At the ML-r²SCAN+U level, Bi4NiO6 (R-3c) (at 300 K) shows a κ_L (isotopically pure) of 1.6 W/m-K.
According to ML-r²SCAN, a (100)-oriented Mg3In12Sn surface (P4/mmm, No. 123) has a work function φ of 4.0 eV.
At the ML-r²SCAN level, FeAuAlB (F-43m, No. 216) shows an estimated band gap E_g of 0.0 eV.
At the ML-r²SCAN with HSE06 band edges level, a zirconium self-interstitial (Zr_i) in CdZrS3 (Pnma, No. 62) (in the growth that favours it most) (remark: further charges may be stable) shows a midgap formation energy of -0.1 eV.
According to ML-r²SCAN+rVV10 with HSE06 band edges, cubic MgAl2O4 (111) on a tetragonal SnO (001) substrate has a ΔE_v (MgAl2O4 relative to SnO) of -2.7 eV.
At the ML-r²SCAN+U and HSE06 level, Mg2Cr12Fe2HO22 (Imm2, No. 44) shows an electronic part of the relative permittivity (ε_el) of 4.5.
According to ML-r²SCAN, the (10-11) surface of K3Au3P2 (R-3m) has an IP of 2.7 eV.
According to ML-r²SCAN, SrIr2Ge2 (I4/mmm, No. 139) has an electrical resistivity at 300 K of 17 uOhm cm.
According to ML-r²SCAN+rVV10, C13H18Cl4O3 (C2/c, No. 15) has an estimated band gap E_g of 4.2 eV.
At the ML-r²SCAN+rVV10 level, the cubic NaBr (100)/cubic GaAs (110) interface (remark: this method failed a lab check) shows an ideal work of separation of 0.2 J/m².
At the ML-r²SCAN+rVV10 level, Ba5ZnTe2O12 (P-1) shows an enthalpy of formation of -2.4 eV atom⁻¹.
According to ML-r²SCAN, the (010) surface of Pd2Ir2S5 (Pc) has an E_surf of 0.9 J/m².
At the ML-r²SCAN level, Y2Fe5Ru5 (P-6m2, No. 187) shows an enthalpy of formation of -0.1 eV atom⁻¹.
According to ML-r²SCAN, BaLaOF3 (P4/nmm) has a bulk modulus B_0 of 83 GPa.
At the ML-r²SCAN level, MgZnO2 (P-4m2, No. 115) shows an ε_elec from r2SCAN of 3.5.
According to ML-r²SCAN+rVV10, the cubic ZrIr3 (111)/cubic CeO2 (111) interface (remark: this method failed a lab check) has an ideal work of separation of 2.4 J/m².